Approximate values from a learned model for known or invented materials.

We ran ML-r2SCAN on tetragonal CoZn₈ [I4/mmm, #139] and found that its transverse sound velocity is 2.18 km/s.